Neural-network predictions for possibly hypothetical materials.

crystal  space group  theory  static dielectric constant
CaSO₃  Pca2₁  ML-DFT (r2SCAN)  8.5
KAgRe₂O₈  P1̄  ML-DFT (r2SCAN)  6.8
Sb₆O₇(SeO₄)₂  Ccc2  ML-DFT (r2SCAN)  24.6
Hf₃GeC₃O₁₄  Pc  ML-hybrid DFT (HSE06)  9.6
LiZnPO₄  Cmcm  ML-r2SCAN+U and HSE06  9.5
LaBi₃In₄O₁₂  Pm  ML-DFT (r2SCAN)  39.4
AgNbO3  R3m  ML-PBEsol+U  71
CaSc₂Zn₂Ag₂Se₇  R3̄m  ML-r2SCAN and r2SCAN+rVV10  17.2
BaLa₂O₄  Cmc2₁  ML-DFT (r2SCAN)  26.6
AgCdGaF₆  P3̄1c  ML-DFT (r2SCAN)  6.47
Al2Te2S  I41md  ML-r2SCAN and r2SCAN+rVV10  7.4
HgMgS₂  P3m1  ML-r2SCAN and r2SCAN+rVV10  11.3